Estimated by a model fitted to DFT

ML-estimated HSE06 predicts that the (C_Si–F_Si) defect complex in 4H-SiC (space group P63mc, hexagonal) has an Eb (positive = bound) for C_Si^× + F_Si^• → (C_Si–F_Si)^• of 0.89 eV.